| Compound | Functional | Remark | Result |
|---|---|---|---|
| Al$_{0.1875}$Ga$_{0.8125}$As/In$_{0.1875}$Al$_{0.25}$Ga$_{0.5625}$As, strained to GaSb (001) | ML-HSE06 with spin–orbit coupling | this method failed a lab check | valence band offset (Al$_{0.1875}$Ga$_{0.8125}$As relative to In$_{0.1875}$Al$_{0.25}$Ga$_{0.5625}$As) 0.09 eV |
| Al$_{0.875}$Ga$_{0.125}$As$_{0.9375}$Sb$_{0.0625}$/Al$_{0.625}$Ga$_{0.375}$As$_{0.625}$Sb$_{0.375}$, strained to Ge (110) | ML-HSE06 with spin–orbit coupling | this method failed a lab check | valence band offset (Al$_{0.875}$Ga$_{0.125}$As$_{0.9375}$Sb$_{0.0625}$ relative to Al$_{0.625}$Ga$_{0.375}$As$_{0.625}$Sb$_{0.375}$) -0.64 eV |
| CdS$_{0.5625}$Te$_{0.4375}$/CdTe, strained to In$_{0.5625}$Ga$_{0.4375}$Sb (110) | ML-HSE06 with spin–orbit coupling | this method failed a lab check | valence band offset (CdS$_{0.5625}$Te$_{0.4375}$ relative to CdTe) -0.47 eV |
| GaSb/In$_{0.0625}$Al$_{0.1875}$Ga$_{0.75}$Sb, strained to In$_{0.3125}$Ga$_{0.6875}$Sb (001) | ML-HSE06 with spin–orbit coupling | this method failed a lab check | valence band offset (GaSb relative to In$_{0.0625}$Al$_{0.1875}$Ga$_{0.75}$Sb) 0.11 eV |
| CdS$_{0.625}$Se$_{0.375}$/Al$_{0.625}$Ga$_{0.375}$As$_{0.5}$Sb$_{0.5}$, strained to InP (001) | ML-HSE06 with spin–orbit coupling | this method failed a lab check | valence band offset (CdS$_{0.625}$Se$_{0.375}$ relative to Al$_{0.625}$Ga$_{0.375}$As$_{0.5}$Sb$_{0.5}$) -1.30 eV |
| Ge$_{0.9375}$Sn$_{0.0625}$/Si$_{0.1875}$Ge$_{0.8125}$, strained to Si$_{0.03125}$Ge$_{0.96875}$ (001) | ML-HSE06 with spin–orbit coupling | this method failed a lab check | valence band offset (Ge$_{0.9375}$Sn$_{0.0625}$ relative to Si$_{0.1875}$Ge$_{0.8125}$) 0.27 eV |
| Si$_{0.09375}$Ge$_{0.90625}$/Si$_{0.78125}$Ge$_{0.21875}$, strained to GaAs (001) | ML-HSE06 with spin–orbit coupling | this method failed a lab check | valence band offset (Si$_{0.09375}$Ge$_{0.90625}$ relative to Si$_{0.78125}$Ge$_{0.21875}$) 0.42 eV |
| In$_{0.0625}$Al$_{0.75}$Ga$_{0.1875}$As$_{0.75}$P$_{0.25}$/In$_{0.375}$Al$_{0.3125}$Ga$_{0.3125}$As$_{0.875}$Sb$_{0.125}$, strained to InP (001) | ML-HSE06 with spin–orbit coupling | this method failed a lab check | valence band offset (In$_{0.0625}$Al$_{0.75}$Ga$_{0.1875}$As$_{0.75}$P$_{0.25}$ relative to In$_{0.375}$Al$_{0.3125}$Ga$_{0.3125}$As$_{0.875}$Sb$_{0.125}$) -0.31 eV |